ML-r2SCAN meta-GGA gives Pd<sub>3</sub>Cr<sub>2</sub> in Cmcm a plasma frequency of 2.89 eV.
ML-DFT (PBEsol) predicts that ZnSnNb2O8 in C2/c has a shear modulus of 61 GPa.
ML-r2SCAN+rVV10 gives amorphous As4Ge4Te70S22 (remark: a learned potential made the glass) a formation energy of 0.08 eV/atom.
ML-r2SCAN meta-GGA gives a Ti<sub>3</sub>Ag/a-Al<sub>2</sub>O<sub>3</sub> gate stack, with 4.5 interfacial O atoms per nm² (remark: a learned potential made the glass; this method failed a lab check) an effective work function of 3.78 eV.
ML-HSE06 on a learned potential's paths gives Sr migration by the vacancy mechanism in Sr5Ta4O15 in P-3m1 (charge: 2, path: the easiest) a migration barrier of 0.70 eV.
ML-r2SCAN+rVV10 gives a-Te–Na–O (31 at.% Te, 4.6 at.% Na and 64.3 at.% O) (remark: a learned potential made the glass) a formation energy of -1.16 eV/atom.
ML-r2SCAN meta-GGA gives a Ca<sub>3</sub>Ir/a-HfSiO<sub>4</sub> gate stack (remark: a learned potential made the glass) a unrelaxed work of separation of 2.38 J/m².
ML-r2SCAN+U predicts that WFeO<sub>4</sub> in Cmmm (remark: without LO-TO splitting) has a highest zone-center phonon of 844 cm-1.
ML-r2SCAN meta-GGA predicts that the (102) surface plane of RuCo<sub>2</sub>Mo in P4/mmm has a work function of 4.78 eV.
ML-r2SCAN with HSE06 band edges gives the Y<sub>Ge</sub> defect in trigonal K<sub>2</sub>GeF<sub>6</sub> (at the chemical potential limit most favorable to the defect) (remark: further charges may be stable) a formation energy with Fermi level in mid gap of 0.50 eV.
ML-r2SCAN meta-GGA predicts that the (401) surface plane of Ru<sub>2</sub>La<sub>8</sub>C in C2/m has a work function of 2.61 eV.
ML-r2SCAN meta-GGA predicts that CaGe on Ge(001) has an interface energy of 0.53 J/m².
ML-r2SCAN+rVV10 predicts that Pnma Sr2Sn(001) on Pa-3 PtP2(100) (remark: this method failed a lab check) has a work of separation of 1.70 J/m².
ML-r2SCAN meta-GGA gives the (101) surface plane of ReK<sub>3</sub>O<sub>5</sub> in P-1 a surface energy of 0.23 J/m2.
ML-r2SCAN+rVV10 gives MgRbB<sub>6</sub>C<sub>7</sub>N in P4mm a shear modulus of 79 GPa.
ML-r2SCAN+rVV10 gives a-NbSbSeS (atomic ratio Nb:Sb:Se:S = 21:30:36:13) (remark: a learned potential made the glass) a density of 5.25 g/cm³.
ML-r2SCAN with HSE06's shift predicts that a-Al–W–O–N (39.9 at.% Al, 3 at.% W, 33.7 at.% O and 23.4 at.% N) (remark: a learned potential made the glass; this method failed a lab check) has a predicted Tauc gap of 3.98 eV.
ML-r2SCAN meta-GGA gives KBe(NH)(NH2) in Pnma (remark: without LO-TO splitting) a highest zone-center phonon of 3471 cm-1.
an ML model of the study of adsorption in HSE06 (starting from r2SCAN's structures) gives the (10-14) surface plane of Pt<sub>2</sub>Ba<sub>2</sub>Ge in R-3m an adsorption energy of S by HSE06 of -2.16 eV.
ML-r2SCAN+rVV10 gives NaYS<sub>2</sub>(0001) covered by Sn(110) (remark: this method failed a lab check) a work of separation of 0.40 J/m².
ML-r2SCAN+rVV10 predicts that C12H6O4S4 in P21/c has a hole mass of 3.5 m_e.
ML-r2SCAN+rVV10 gives a-Hf–Si–Zr–O (28.3 at.% Hf, 2.7 at.% Si, 2.3 at.% Zr and 66.7 at.% O) (remark: a learned potential made the glass) a density of 8.68 g/cm³.
ML-r2SCAN meta-GGA predicts that the (001) surface of Cu2Au4Zn5 in P2/m has a work function of 4.54 eV.
ML-r2SCAN meta-GGA gives Sr4Mg2Zn3Sn9Au12 in P6/mmm a formation energy of -0.46 eV/atom.